Surrogate-model predictions

crystal & method & remark & separation work [J m-2] \\
\hline
ZrN(100) [Fm$\bar{3}$m] grown on Na$_{4}$OI$_{2}$(001) [I4/mmm] & ML-estimated r2SCAN+rVV10 & this method failed a lab check: work of separation & 0.47 \\